Estimated by a model fitted to DFT

1. tetragonal ZrO2, Nb atom at an interstitial site, q = +1: surrogate r2SCAN energy barrier for diffusion (excluding formation) 1.93 eV